Output of a DFT surrogate (not first-principles results):

| Crystal | Symmetry | Method | Result |
|---|---|---|---|
| P213 FeSi(110) on P21/c La2SiO5(010) | - | ML-r2SCAN+rVV10 with HSE06 band edges | Ev(FeSi) - Ev(La2SiO5) 2.9 eV |
| rhombohedral K3Ag3P2 | #166 | ML-r2SCAN and r2SCAN+rVV10 | clamped-ion dielectric permittivity ε(∞) 7.2 |